# Machine-learning estimates for known or invented materials (not calculations)

According to ML-r2SCAN+rVV10, InHoSrBaSe<sub>5</sub> (P4/nmm, No. 129) has a shear modulus of 24.3 GPa.
At the ML-HSE06 level, SrBa<sub>2</sub>O<sub>3</sub>(100) surface (Immm, No. 71) (from the bulk band edges) shows an ionization energy of 3.89 eV.
At the ML-r2SCAN+rVV10 with HSE06 band edges level, Co(0001)/rock salt-type LiF(001) shows an electron barrier of 6.43 eV.
At the ML-r2SCAN with HSE06 band edges level, silicon replacing nitrogen (Si<sub>N</sub>) in WBe<sub>3</sub>N<sub>4</sub> (P6<sub>3</sub>mc, No. 186) (remark: further charges may be stable) shows a transition level above valence band (0/-1) of 2.85 eV.